# Properties predicted by machine learning (not simulated directly)

With ML-r2SCAN, we obtain for CaPd$_{3}$Ga$_{2}$ in P6/mmm an optical reflectivity R at 550 nm of 65.9 %.

With ML-r2SCAN, we obtain for Sr$_{2}$LaAl$_{9}$ in P3m1 an optical reflectivity R at 550 nm of 63.6 %.

With ML-r2SCAN, we obtain for Y$_{2}$Cu$_{2}$Si$_{4}$Pd$_{5}$ in P$\bar{4}$m2 an optical reflectivity R at 550 nm of 51.0 %.

Calculations on Y$_{3}$ScIn$_{2}$ in Cmmm with ML-r2SCAN yield an optical reflectivity R at 550 nm of 52.0 %.